Provenance: each value below was estimated by a machine-learned model emulating the named method, and none was calculated or measured. Some random noise has been added.

For a system consisting of the Mo_i–S_i complex in rutile stannic oxide (P4_2/mnm, #136), the ML-estimated HSE06 hybrid DFT binding energy (isolated defects minus complex) for neutral pair from neutral constituents is 2.3 eV.
Property: binding energy (positive if they attract) (between neutral defects); system: the F_Ge-F_Ge associate in diamond-cubic Ge; ML-estimated HSE06 hybrid DFT value: about 1.97 eV.
We report the ML-estimated HSE06 hybrid DFT pair binding energy (energy released on pairing) for neutral pair from neutral constituents for Au on Si's site next to interstitial Zn in diamond cubic Si (Fd-3m) as 1.8 eV.
The predicted trapping energy (energy released when the neutral cluster binds one more neutral interstitial) for an interstitial Ag atom bound to a monovacancy with four Al substituted in its first shell in diamond cubic Si (Fd-3m), using ML-estimated HSE06 hybrid DFT, is about 2.70 eV.
The value we adopt for the ML-estimated r2SCAN meta-GGA work of adhesion (energy per area to part the interface into relaxed surfaces, leaving the impurity where the energy is lower) of Al2O3(11-20) (corundum type) coated with Ni(001), with 7.0e14 Zr atoms per square centimetre at the boundary (remark: not checked against measurements) is 1.22 J/m^2.
Within ML-estimated r2SCAN meta-GGA, the relaxed work of separation (cost per unit area of detaching the film, with the impurity on the more favourable face) for CuPd(110) in contact with anti-anatase-type Mo2N(001) across an interface containing F impurities at 8.3e14 cm⁻² (remark: not checked against measurements) comes to 0.84 J/m^2.
Based on ML-estimated HSE06 hybrid DFT, the binding energy (neutral pair from neutral constituents, positive if bound) for Ta on Si's site next to interstitial B in diamond cubic Si (Fd-3m) is estimated at about 2.2 eV.
